Learned estimates of DFT results (not first-principles results)

## magnesium molybdate [No. 12], native Mo interstitial, at the chemical potential limit most favorable to the defect
ML-r²SCAN with HSE06 band edges results
remark: further charges may be stable
formation energy with Fermi level in mid gap: 3.13 eV

## Mg$_{3}$OSe$_{2}$ [No. 131], O vacancy, at the chemical potential limit most favorable to the defect
ML-r²SCAN+rVV10 with HSE06 band edges results
remark: further charges may be stable
formation energy with Fermi level in mid gap: 0.13 eV

## KSb [No. 14], C replacing Sb, at the chemical potential limit most favorable to the defect
ML-r²SCAN+rVV10 with HSE06 band edges results
remark: further charges may be stable
formation energy with Fermi level in mid gap: 3.76 eV

## yttrium sulfide fluoride [No. 129], Fe replacing Y, at the chemical potential limit most favorable to the defect
ML-r²SCAN with HSE06 band edges results
remark: further charges may be stable
formation energy with Fermi level in mid gap: 1.96 eV

## AlO$_{3}$Si [No. 162], N replacing O, at the chemical potential limit most favorable to the defect
ML-r²SCAN with HSE06 band edges results
remark: further charges may be stable
formation energy with Fermi level in mid gap: 1.60 eV

## TlPb2LaSnSe5 [R3m], Pb on Sn's site, in the growth that favours it most
ML-r²SCAN+rVV10 with HSE06 band edges results
remark: further charges may be stable
formation energy with Fermi level in mid gap: -0.09 eV

## C$_{11}$H$_{9}$Cl$_{2}$NO$_{2}$ [No. 1], Cl vacancy, at the chemical potential limit most favorable to the defect
ML-r²SCAN with HSE06 band edges results
remark: further charges may be stable
formation energy with Fermi level in mid gap: 1.63 eV

## polar orthorhombic hafnium dioxide [No. 29], Sc replacing Hf, at the chemical potential limit most favorable to the defect
ML-r²SCAN with HSE06 band edges results
remark: further charges may be stable
formation energy with Fermi level in mid gap: -0.38 eV